Estimates, from a fitted model

ML-estimated linear thermal expansion coefficient [ppm/K]
Pb$_{0.95}$Sn$_{0.05}$ = 27.9
Zn$_{0.9}$Na$_{0.1}$O = 6.5
Li$_{0.2}$Ni$_{0.8}$ = 14.4
Sn$_{0.72}$Ge$_{0.28}$Te = 16.9
Yb$_{0.8}$Er$_{0.2}$ = 23.1
Hf(TeO4)2 = 5.1
KCu$_{0.6}$Ag$_{0.4}$C$_{2}$ = 20.1
Fe1.27Rh0.73 = 9.6
Ga8Te7S8 = 13.0
Fe$_{0.2}$Bi$_{0.8}$B$_{3}$O$_{6}$ = 25.4
Y$_{3}$TlC = 8.5
Eu$_{2}$GeO$_{5}$ = 7.4
Mg$_{3.49}$Tb$_{0.006}$Ho$_{0.004}$Sb$_{2}$ = 23.1
LiTlTe$_{2}$ = 19.4
Hf0.94Zr0.06 = 6.2
Ta0.37Nb4.63GaGe2 = 8.6
ZrBF$_{7}$ = 15.9
HoAl$_{5}$Pb$_{3}$O$_{12}$ = 7.0
I5NaPb2 = 33.0
InF$_{5}$ = 23.8
Rb$_{10}$SrBi$_{6}$Br$_{30}$ = 33.3
Cu$_{2}$Gd$_{2}$O$_{7}$ = 9.2
VHO$_{2}$ = 13.0
MgAg$_{0.893}$Au$_{0.057}$Sb (I-4c2) = 20.7